README: all listed values are machine-learned estimates of what the stated method would give and should not be cited as calculations or measurements. Some random noise has been added.

For Mo at an interstitial site at the interface of a-Al₂Mg₂O₅ on Si(100) (remark: an idealized interface; a learned potential made the glass), the bulk-to-interface segregation energy at the surrogate r2SCAN level of theory is about 0.3 eV.
This section concerns a single Fe interstitial at the interface that Si(111) forms with Gd₅Si₃ (remark: an idealized interface), whose segregation energy per dopant atom in surrogate r2SCAN is -1.9 eV.
For the Eb (neutral defects, positive = bound) of a defect pair of an interstitial Zn atom and an interstitial Au atom (Znᵢ–Auᵢ) in cuprite red copper oxide, surrogate HSE06 yields 2.52 eV.
In the case of an interstitial Al atom at the interface of a-TiO₂ on Si(100) (remark: an idealized interface; a learned potential made the glass), the energy of segregation (dopant at the optimal interface site minus dopant in the semiconductor) from surrogate r2SCAN is about -3.3 eV.
